Estimated by a model fitted to DFT

film of monoclinic TaSb2(001) on tetragonal CdSnAs2(110) by ML-r2SCAN+rVV10 (remark: this method failed a lab check: work of separation) → work of separation 1.9 J/m²
film of monoclinic TiO(001) on rhombohedral As(0001) by ML-r2SCAN+rVV10 → work of separation 1.6 J/m²
P3112 V6C5(0001) on Pnma SrCO3(100) by ML-r2SCAN+rVV10 (remark: this method failed a lab check: work of separation) → work of separation 1.1 J/m²
film of orthorhombic HfGe2(010) on orthorhombic Sc2S3(001) by ML-r2SCAN+rVV10 (remark: this method failed a lab check: work of separation) → work of separation 1.2 J/m²
film of cubic C(111) on tetragonal PrOI(001) by ML-r2SCAN+rVV10 → work of separation 0.4 J/m²
film of trigonal Tm2O2S(0001) on orthorhombic LaOS(111) by ML-r2SCAN+rVV10 → work of separation 0.7 J/m²
film of orthorhombic WTe2(001) on orthorhombic CaSO4(001) by ML-r2SCAN+rVV10 (remark: this method failed a lab check: work of separation) → work of separation 0.2 J/m²
film of cubic PrH2(110) on monoclinic Ca3WO6(001) by ML-r2SCAN+rVV10 (remark: this method failed a lab check: work of separation) → work of separation 1.4 J/m²
film of cubic V(110) on rhombohedral GaGeTe(0001) by ML-r2SCAN+rVV10 (remark: this method failed a lab check: work of separation) → work of separation 1.4 J/m²
film of cubic TaC(100) on orthorhombic BaGeO3(001) by ML-r2SCAN+rVV10 (remark: this method failed a lab check: work of separation) → work of separation 0.8 J/m²
film of cubic InP(111)A on tetragonal BaSe3(100) by ML-r2SCAN+rVV10 → work of separation 1.1 J/m²
film of cubic LiZn(100) on monoclinic Ni3Sn4(100) by ML-r2SCAN+rVV10 → work of separation 2.3 J/m²
film of orthorhombic Zr3AlN(001) on trigonal Ta2C(10-10) by ML-r2SCAN+rVV10 → work of separation 4.6 J/m²
film of cubic GaAs(110) on cubic RuGe(110) by ML-r2SCAN+rVV10 → work of separation 1.4 J/m²
film of orthorhombic ScGe(001) on rhombohedral CaPtF6(01-12) by ML-r2SCAN+rVV10 (remark: this method failed a lab check: work of separation) → work of separation 3.9 J/m²
film of cubic YB12(111) on rhombohedral Ba3Nb2O8(0001) by ML-r2SCAN+rVV10 (remark: this method failed a lab check: work of separation) → work of separation 0.4 J/m²